{"formula": "tetragonal TaPd9Sn2", "sg": "P4/mmm", "xc": "ML-r²SCAN", "plasma frequency [eV]": 2.50}
{"formula": "monoclinic Sr8IrAg2Au", "sg": "P2/m", "xc": "ML-r²SCAN", "plasma frequency [eV]": 2.22}
{"formula": "monoclinic Ti3Ni6Ge2B6Pd20", "sg": "Pm", "xc": "ML-r²SCAN", "plasma frequency [eV]": 2.47}
{"formula": "hexagonal Li2Tl", "sg": "P6/mmm", "xc": "ML-r²SCAN", "plasma frequency [eV]": 6.15}
{"formula": "monoclinic AuBiSe", "sg": "Cm", "xc": "ML-r²SCAN+rVV10", "plasma frequency [eV]": 3.71}
{"formula": "orthorhombic FeCoCu2Be3", "sg": "Cmcm", "xc": "ML-r²SCAN", "plasma frequency [eV]": 4.16}
{"formula": "Ta3ZnFe2Cu", "sg": "P-4m2", "xc": "ML-r²SCAN", "plasma frequency [eV]": 2.73}
{"formula": "SrCaCu8As6", "sg": "I4/mmm", "xc": "ML-r²SCAN", "plasma frequency [eV]": 3.48}
{"formula": "rhombohedral Ba3Ca19Al8Ag12", "sg": "R32", "xc": "ML-r²SCAN", "plasma frequency [eV]": 1.63}
{"formula": "tetragonal Ba2CaCu2", "sg": "P4/mbm", "xc": "ML-r²SCAN", "plasma frequency [eV]": 2.29}
{"formula": "tetragonal LaV3Te2As6Pd8", "sg": "P-4m2", "xc": "ML-r²SCAN", "plasma frequency [eV]": 2.18}
{"formula": "trigonal Cr3SSe2", "sg": "P-3m1", "xc": "ML-r²SCAN", "plasma frequency [eV]": 2.68}
{"formula": "orthorhombic CaRu", "sg": "Cmcm", "xc": "an ML model of the bands' velocities (r²SCAN, with PBEsol's spin-orbit correction)", "plasma energy in r2SCAN [eV]": 3.51}
{"formula": "tetragonal Ca2CoMg3Ge4", "sg": "P-4m2", "xc": "ML-r²SCAN", "plasma frequency [eV]": 3.74}
{"formula": "hexagonal Ti2NiB2", "sg": "P6/mmm", "xc": "ML-r²SCAN", "plasma energy in r2SCAN [eV]": 3.79}
{"formula": "monoclinic Ag2NdSe3", "sg": "Cc", "xc": "ML-r²SCAN+rVV10", "plasma frequency [eV]": 2.08}